Rough figures, taken from calculations and perturbed at random.

Result for Br_{i} diffusion in bulk 2H-WSe2 (q=-1) (remark: r2SCAN's barrier changed by -0.36 eV from the smaller supercell to the larger, so it may not be converged in the cell's size), approximate r²SCAN level, Em in the (0 0 1) plane: 1.51 eV.
With approximate r²SCAN, the 3D migration barrier for Zn_{i} diffusion in tetragonal SrTiO3 (q=+2) is about 0.41 eV.
With exchange and correlation described by approximate HSE06, the 3D migration barrier for P_{i} diffusion in corundum Al2O3 (q=-1) is 1.26 eV.
For Au_{i} diffusion in zinc blende GaAs (q=+1), the 3D migration barrier at the approximate r²SCAN level of theory is 0.04 eV.
